Calculated results with some random noise added

| Compound | Symmetry | Case | Theory | Remark | Result |
|---|---|---|---|---|---|
| 4H-SiC | - | N interstitial | approximate HSE06 | N_i can rearrange into a lower defect | transition level below conduction band (0/-1) 1.38 eV |
| monoclinic HfO2 | - | C in place of one O atom next to F replacing an O atom | approximate HSE06 | - | charge transition level (+2/-1) below the conduction band minimum 3.35 eV |
| HfSiO4 | I41/amd | F on the O sublattice as a nearest neighbour of F substituting for O | approximate HSE06 | the host may rearrange around F_O–F_O(-2); some electrons of F_O–F_O(-4) may be the host's own | CBM-referenced depth of ε(-2/-4) -0.08 eV |
| Hf0.5Zr0.5O2 in hafnia's polar orthorhombic form, with Hf and Zr in alternate (001) planes | - | Ti replacing a Hf atom beside a Sc atom occupying a Hf site | approximate HSE06 | the host may rearrange around Sc_Hf–Ti_Hf(+1) | charge transition level (+1/0) below the conduction band minimum 5.53 eV |